Machine-learning estimates, not calculations

| formula | system | method | migration energy [eV] |
|---|---|---|---|
| ZnO | mobile interstitial Au in the +3 charge state, wurtzite | ML-predicted r2SCAN | 1.3 |